Estimated by a model fitted to DFT

ML-predicted HSE predicts that the Cu_Zr–Mg_Zr center in monoclinic ZrO2 (space group P21/c) (remark: shallow levels aren't counted) has a (3−/−) defect level above the top of the valence band of 1.82 eV.
ML-HSE gives interstitial Re (Re_i) diffusion in polar orthorhombic HfO2 (space group Pca21) (2+ charge state) a migration barrier of 3.05 eV.
ML-estimated HSE predicts that In on Zr's site next to interstitial Li in HfZrO4 (space group Pc) (an ordered alloy) has a pair binding energy (positive = bound) for neutral defects of 4.99 eV.
surrogate HSE gives the Li_Al–O_i center in corundum (Al2O3) (remark: shallow levels aren't counted) a (0/+) defect level above the top of the valence band of 0.92 eV.
estimated HSE predicts that the Be_Si–Pt_C center in 4H-SiC (space group P63mc) has a pair binding energy (positive = bound) for (Be_Si-Pt_C) (q = +3) formed from Be_Si (q = 0) + Pt_C (q = +3) of 3.95 eV.
ML-HSE predicts that the Si_N–V_Ga center in hexagonal GaN (remark: shallow levels aren't counted) has a (2−/0) defect level above the top of the valence band of 2.44 eV.
ML-HSE gives the Mn_Al–Si_N center in 2H-AlN (remark: shallow levels aren't counted) a (0/+) defect level above the top of the valence band of 2.12 eV.
ML-HSE predicts that the Pt_Si–N_i center in diamond cubic Si has a pair binding energy (positive = bound) for (Pt_Si-N_i) (q = 0) formed from Pt_Si (q = 0) + N_i (q = 0) of 1.47 eV.
ML-predicted HSE predicts that the B_Ga–Zr_Ga center in zinc-blende GaP (space group F-43m) (remark: shallow levels aren't counted) has a (−/0) defect level above the top of the valence band of 2.1 eV.
estimated HSE predicts that the Cu_Ge–Zn_Ge center in Ge-I (remark: shallow levels aren't counted) has a (2−/−) defect level above the top of the valence band of 0.18 eV.
ML-estimated HSE predicts that the In_Ga–Na_Ga center in β-Ga2O3 (remark: shallow levels aren't counted) has a (0/+) defect level above the top of the valence band of 0.62 eV.